Surrogate-model predictions

## Ti2GaC(0001) with a Cd(0001) overlayer
surrogate r²SCAN+rVV10 results
work of separation: 3.3 J/m^2

## HoRh(110) with a Pd(110) overlayer
surrogate r²SCAN+rVV10 results
work of separation: 3.9 J/m^2

## Zr5Te6(10-10) with a MnPt(110) overlayer
surrogate r²SCAN+rVV10 results
work of separation: 2 J/m^2

## Cmmm Ta5B6(010) on F-43m GaAs(110)
surrogate r²SCAN+rVV10 results
remark: this method failed a lab check: work of separation
work of separation: 2 J/m^2